Cd3ZnS4 in I-42m, (101) surface
functional: ML-r²SCAN+rVV10
surface energy: 0.7 J/m²

La12ScIn5Co3Ir in F-43m
functional: ML-r2SCAN
plasma frequency: 1.5 eV

Pt<sub>2</sub>Ge<sub>3</sub>(100) deposited on SrCN<sub>2</sub>(01-12)
functional: ML-r²SCAN+rVV10
remark: this method failed a lab check
work of separation: 0.9 J/m²

SrSnO3 in Pnma, Cl on O's site
functional: ML-HSE06
remark: further charges may be stable
transition level above valence band (+1/0): 3.6 eV

intermetallic SrPd<sub>4</sub>In<sub>2</sub>Ga in P3m1, No. 156
functional: ML-r2SCAN
predicted band gap: 0.0 eV

intermetallic RhPdBi<sub>4</sub> in P4/mmm, No. 123
functional: ML-r²SCAN+rVV10
shear modulus: 23 GPa

AlHf on amorphous HfO2 with 2 O/nm² between them
functional: ML-r2SCAN
remark: a learned potential made the glass
unrelaxed work of separation: 3.2 J/m²

C<sub>7</sub>H<sub>4</sub>O<sub>2</sub>ClF in P-1, No. 2
functional: ML-r2SCAN
remark: without LO-TO splitting
highest zone-center phonon frequency: 3035 cm⁻¹

LaZr2 in Imma, Zr and La on each other's sites, charge: 0
functional: ML-r2SCAN
energy to exchange two nearby atoms: 0.6 eV

PdSb/O-terminated diamond(111)
functional: ML-r²SCAN with HSE06 band edges
remark: this method failed a lab check
electron barrier: 4.0 eV

AsAu<sub>4</sub>Ba<sub>3</sub> in R32, No. 155
functional: ML-r²SCAN+rVV10
predicted band gap: 0.0 eV

Zr in Ru at 600 K
functional: ML-r2SCAN
free energy of segregation to grain boundaries: -0.6 eV

In0.5625Al0.4375As/Al0.75Ga0.25As0.9375Sb0.0625 on GaAs(110)
functional: ML-HSE06+SOC
remark: this method failed a lab check
hole barrier from the first layer into the second: 0.3 eV

Ga<sub>3</sub>HO<sub>5</sub> in P-1, No. 2
functional: ML-r2SCAN
electronic permittivity by r2SCAN: 3.7

MgI<sub>2</sub>(0001) deposited on MgPdF<sub>6</sub>(01-12)
functional: ML-r²SCAN+rVV10 with HSE06 band edges
valence offset (film less substrate): 3.4 eV

ScNiGa<sub>2</sub>/GaAs(110)
functional: ML-r²SCAN with HSE06 band edges
remark: this method failed a lab check
electron barrier: 0.4 eV